Task: estimate the ML-r2SCAN result for melt-quenched amorphous Ta17.2Si12Al1.5O69.3 (remark: a learned potential made the glass).
Answer: estimated electronic band gap taking tail states into account 3.83 eV